Rough figures, taken from calculations and perturbed at random.

The entry for the S–vacancy complex (S(P)–V(In)) in zinc-blende indium phosphide (remark: S_P–v_In(+1) can rearrange into a lower defect; S_P–v_In can rearrange into a lower defect) records the approximate HSE06 E(+/0) - E_VBM as 0.1 eV.
Entry for the La–F complex (La(Ca)–F(i)) in fluorite calcium fluoride (remark: the host may rearrange around La_Ca–F_i(-1); the host may rearrange around La_Ca–F_i(-2)): approximate r2SCAN E(−/2−) - E_VBM = 8.54 eV.
Our approximate PBE0 estimate of the E(0/2−) - E_VBM for the Ge–H complex (Ge(Y)–H(i)) in cubic yttrium oxide is 4.44 eV.
For the E(−/2−) - E_VBM for Be on Al's site next to a vacancy of N in wurtzite AlN (P63mc) (remark: at or just beyond a band edge in HSE06), the approximate PBE0 value is 5.9 eV.
The value we adopt for the approximate HSE06 E(+/0) - E_VBM of the Ga–Ti complex (Ga(Zr)–Ti(Zr)) in monoclinic zirconia (P21/c) (remark: the host may rearrange around Ga_Zr–Ti_Zr(+1)) is about 0.02 eV.
With the approximate r2SCAN functional, the E(+/0) - E_VBM for the B–Hf complex (B(Al)–Hf(Al)) in wurtzite aluminum nitride works out to 4.1 eV.
Turning to the Ti–Zr complex (Ti(Al)–Zr(Al)) in alpha-alumina (R-3c), the approximate PBE0 E(−/2−) - E_VBM amounts to 8.5 eV.
If you need the E(+/0) - E_VBM for C on N's site next to Mg on B's site in BN (F-43m), approximate HSE06 gives about 0.0 eV.
Evaluating the E(+/−) - E_VBM for Cl on O's site next to La on Al's site in α-Al2O3 (R-3c) (remark: Cl_O–La_Al(-1) has rearranged away from the named sites; the host may rearrange around Cl_O–La_Al(-1)) with approximate HSE06 gives about 8.11 eV.
Approximate r2SCAN puts the E(0/−) - E_VBM for a substitutional F impurity at the O site (F(O)) in monoclinic ordered Hf0.5Zr0.5O2 (Pc, an ordered alloy) at about 4.45 eV.
Within approximate PBE0, the E(+/0) - E_VBM for the Ga–Y complex (Ga(Al)–Y(Al)) in w-aluminum nitride comes to about 0.99 eV.
We report the approximate PBE0 E(2+/+) - E_VBM for the B–Mg complex (B(N)–Mg(B)) in hexagonal boron nitride as 2.47 eV.
For the E(2+/0) - E_VBM for Zn on Ga's site next to interstitial Ga in beta-Ga2O3 (C2/m) (remark: at or just beyond a band edge in HSE06), the approximate PBE0 value is about 5.22 eV.
